Estimated by a model fitted to DFT

Task: estimate the estimated DFT-HSE06 result for Mg on B's site next to a vacancy of B in h-BN (P63/mmc).
Answer: binding energy of the complex (> 0 is attractive) for Mg_B⁻¹ + v_B⁻¹ ⇌ (Mg_B-v_B)⁻² 1.32 eV

Q: What does estimated DFT-HSE06 give for a complex of a F-for-O substitution and a K interstitial in hafnon (HfO4Si)?
A: The binding energy of the complex (> 0 is attractive) for F_O⁻¹ + K_i⁺¹ ⇌ (F_O-K_i)⁰ is 1.05 eV.

Q: What does surrogate DFT-HSE06 give for a complex of a Si-for-Ga substitution and a Ti-for-Ga substitution in α-GaN?
A: The binding energy of the complex (> 0 is attractive) for Si_Ga⁺¹ + Ti_Ga⁺¹ ⇌ (Si_Ga-Ti_Ga)⁺² is -0.43 eV.

Q: What does surrogate DFT-HSE06 give for a complex of an O self-interstitial and a vanadium interstitial in GaInO4Zn (P2/m) (ordered arrangement of the alloy atoms)?
A: The binding energy of the complex (> 0 is attractive) for O_i⁰ + vanadium_i⁺¹ ⇌ (O_i-vanadium_i)⁺¹ is 1.97 eV.

Task: estimate the estimated DFT-HSE06 result for a complex of a Lu-for-Ge substitution and a Ti-for-Ge substitution in α-quartz GeO2.
Answer: binding energy of the complex (> 0 is attractive) for Lu_Ge⁰ + Ti_Ge⁰ ⇌ (Lu_Ge-Ti_Ge)⁰ 0.42 eV

Task: estimate the surrogate DFT-HSE06 result for Sn on Al's site next to a vacancy of O in α-Al2O3 (R-3c).
Answer: binding energy of the complex (> 0 is attractive) for EF at the CBM 2.55 eV

Task: estimate the ML-predicted DFT-HSE06 result for a complex of a Na-for-Sr substitution and a Si-for-Ti substitution in antiferrodistortive O3SrTi.
Answer: binding energy of the complex (> 0 is attractive) for neutral defects -0.11 eV

Task: estimate the ML-DFT-HSE06 result for Te on C's site next to Zn on C's site in 4H-SiC (P63mc) (remark: shallow levels aren't counted).
Answer: transition level ε(-2/0) measured from the VBM 3.02 eV

Q: What does surrogate DFT-HSE06 give for Cl on As's site next to Sb on Ga's site in CuAu-I ordered InGaAs2 (P-4m2) (an ordered alloy)?
A: The binding energy of the complex (> 0 is attractive) for EF at the VBM is -0.56 eV.

Q: What does ML-predicted DFT-HSE06 give for Nb on Si's site next to O on N's site in Si2N2O (Cmc21) (remark: shallow levels aren't counted)?
A: The transition level ε(+1/+2) measured from the VBM is 1.99 eV.

Q: What does ML-DFT-HSE06 give for a complex of a P-for-W substitution and a Cr interstitial in 2H-Se2W?
A: The binding energy of the complex (> 0 is attractive) for P_W⁻¹ + Cr_i⁺² ⇌ (P_W-Cr_i)⁺¹ is 1.32 eV.

Q: What does surrogate DFT-HSE06 give for a vacancy of Mg next to interstitial Co in MgO (Fm-3m)?
A: The binding energy of the complex (> 0 is attractive) for neutral defects is 9.86 eV.

Task: estimate the estimated DFT-r2SCAN result for N hopping between interstitial positions in tetragonal O2Zr (charge state -1).
Answer: migration barrier 1.11 eV

Q: What does ML-predicted DFT-HSE06 give for Ca on Y's site next to interstitial Cu in cubic Y2O3 (Ia-3)?
A: The binding energy of the complex (> 0 is attractive) for Ca_Y⁻¹ + Cu_i⁻¹ ⇌ (Ca_Y-Cu_i)⁻² is -0.07 eV.

Q: What does ML-predicted DFT-HSE06 give for a Pd-vacancy complex in diamond cubic Si (remark: shallow levels aren't counted)?
A: The transition level ε(-2/-1) measured from the VBM is 0.82 eV.

Task: estimate the surrogate DFT-HSE06 result for a complex of a Ge-for-Hf substitution and a missing Hf atom in HfO4Zr (Pc) (ordered arrangement of the alloy atoms).
Answer: binding energy of the complex (> 0 is attractive) for Ge_Hf⁰ + v_Hf⁻¹ ⇌ (Ge_Hf-v_Hf)⁻¹ 0.64 eV